Machine-learning estimates, not calculations

{"formula": "Nb3Te(111) [Pm-3n]/RuP2(010) [Pnnm] interface", "xc": "ML-estimated r2SCAN+rVV10", "remark": "this method failed a lab check: work of separation", "ideal work of separation [J m⁻²]": 3.19}
{"formula": "C2/m TiO(201) on Fm-3m Ag(110)", "xc": "ML-estimated r2SCAN+rVV10", "ideal work of separation [J m⁻²]": 1.84}
{"formula": "Cr3C2(101) [Pnma]/YPt3(110) [Pm-3m] interface", "xc": "ML-estimated r2SCAN+rVV10", "ideal work of separation [J m⁻²]": 4.26}
{"formula": "MgCN2(01-12) [R-3m]/SrTe(100) [Fm-3m] interface", "xc": "ML-estimated r2SCAN+rVV10", "ideal work of separation [J m⁻²]": 0.34}